ML-DFT-HSE06 gives monoclinic C4H20MnN4In2 in C2/c a predicted bandgap energy of 3.52 eV.

ML-DFT-HSE06 gives K2MoH6 in P-31m a predicted bandgap energy of 1.69 eV.

ML-DFT-HSE06 predicts that orthorhombic LaLuGa2Cu3O12 in Cmmm has a predicted bandgap energy of 0.00 eV.

ML-DFT-HSE06 gives monoclinic Ni3Sb(PO4)4 in Pm a predicted bandgap energy of 0.63 eV.

an ML model of an optimally tuned hybrid with spin-orbit coupling predicts that tetragonal HfSn7O16 in P4/mcc has a predicted bandgap energy of 3.92 eV.

ML-DFT-HSE06 predicts that Rb2AlPu3O12 in R-3m has a predicted bandgap energy of 2.29 eV.

ML-G0W0 with spin-orbit coupling gives tetragonal RbMgCd3As3 in P4/m a predicted bandgap energy of 1.02 eV.

ML-DFT-HSE06 predicts that monoclinic K5Li6B11O22 in C2 has a predicted bandgap energy of 6.26 eV.

ML-DFT-HSE06 predicts that tetragonal Na2CaAl2SiO4(PO4)2 in I4_1/acd has a predicted bandgap energy of 7.13 eV.

ML-G0W0 with spin-orbit coupling gives orthorhombic Ag4ZrO4 in Cmcm a predicted bandgap energy of 1.99 eV.

ML-DFT-HSE06 predicts that triclinic C34H30N4O2 in P-1 has a predicted bandgap energy of 2.69 eV.

ML-DFT-HSE06 gives trigonal CaGaTeO6 in P-31c a predicted bandgap energy of 0.00 eV.